Estimates for ideal, clean interfaces

Within ML-r2SCAN+rVV10, P21/m ZrSe3(001) on Pm-3m Ca3SnO(110) is found to have a work of separation of 1.17 J/m².
Within ML-r2SCAN+rVV10, Pm-3m LuPd(111) on P42/nmc HfO2(001) (remark: this method failed a lab check: work of separation) is found to have a work of separation of 1.68 J/m².
Within ML-r2SCAN+rVV10, hexagonal MoC(11-20) covered by tetragonal W5Si3(110) is found to have a work of separation of 4.59 J/m².
Within ML-r2SCAN+rVV10, cubic AlAs(100) covered by tetragonal AlGaAs2(001) [zincblende (100)] is found to have a work of separation of 1.86 J/m².
tetragonal BaSrTi2O6(110) [perovskite (100)] covered by orthorhombic LaInO3(100) was studied in ML-r2SCAN+rVV10, where its work of separation equals 1.61 J/m².
Within ML-r2SCAN+rVV10, tetragonal ZnCN2(100) covered by tetragonal Nb3B2(111) (remark: this method failed a lab check: work of separation) is found to have a work of separation of 1.34 J/m².
Within ML-r2SCAN+rVV10, hexagonal Tc(0001) covered by orthorhombic TiGe2(111) is found to have a work of separation of 3.33 J/m².
ε-Cu15Si4(100) covered by cubic ZrC(100) was studied in ML-r2SCAN+rVV10, where its work of separation equals 2.75 J/m².
Within ML-r2SCAN+rVV10, TiO2(101) (I4_1/amd) covered by monoclinic Ta2O5(100) is found to have a work of separation of 0.85 J/m².
a film of Cr(110) on WSi2(110) (molybdenum disilicide type) was studied in ML-r2SCAN+rVV10 (remark: this method has passed no lab check, and failed one on pairs that react), where its work of separation equals 4.56 J/m².
orthorhombic Pd7Se4(110) covered by hexagonal TiB2(0001) was studied in ML-r2SCAN+rVV10, where its work of separation equals 4.55 J/m².
monoclinic Ni3Sn4(20-1) covered by hexagonal Ru(10-10) was studied in ML-r2SCAN+rVV10, where its work of separation equals 3.6 J/m².